# A fitted model's guesses for possibly hypothetical materials (not simulated directly)

Formula; Theory; Remark; Result
Ti3Sb/c-BN(110) metal-semiconductor junction; ML-DFT-r2SCAN; -; interface energy E_int 2.2 J/m2
Pd(111)/B-ended aluminium diboride-structured HfB2(0001) interface; ML-r2SCAN+rVV10; this method failed a lab check; work of separation 4.6 J/m2